ML-DFT (r2SCAN) gives LiErSe2 in R-3m (remark: without LO-TO splitting) a highest Γ-point phonon frequency of 243 cm-1.